Surrogate-model predictions for real and hypothetical materials

C2/c Pd5B2(100) on Ibam Ba2ZnAs2(010) / ML-r2SCAN+rVV10 with HSE06 band edges (remark: this method failed a lab check) / electron barrier 0.47 eV
Imm2 Cu2SnTe3(121) on Pnma PrScO3(101) / ML-r2SCAN+rVV10 with HSE06 band edges (remark: this method failed a lab check; 4f levels left out) / electron barrier 3.11 eV
hexagonal V₂AlC(0001) on cubic KF(100) / ML-r2SCAN+rVV10 with HSE06 band edges (remark: this method failed a lab check) / electron barrier 1.82 eV
tetragonal NbPd₃(001) on cubic MgO(100) / ML-r2SCAN+rVV10 with HSE06 band edges (remark: this method failed a lab check) / electron barrier 2.48 eV
Fm-3m NbN(100) on Fm-3m Mg2Si(110) / ML-r2SCAN+rVV10 with HSE06 band edges (remark: this method failed a lab check) / electron barrier 0.15 eV
rhombohedral NiS(101̄1) on rhombohedral BaSnF₆(011̄2) / ML-r2SCAN+rVV10 with HSE06 band edges (remark: this method failed a lab check) / electron barrier 1.75 eV
rhombohedral PtCoO₂(0001) on tetragonal Tb₂O₂Te(101), fit 4 / ML-r2SCAN+rVV10 with HSE06 band edges (remark: this method failed a lab check; 4f levels left out) / electron barrier 0.72 eV
tetragonal TaO₂(100) on tetragonal GeO₂(100) / ML-r2SCAN+rVV10 with HSE06 band edges (remark: this method failed a lab check) / electron barrier -0.01 eV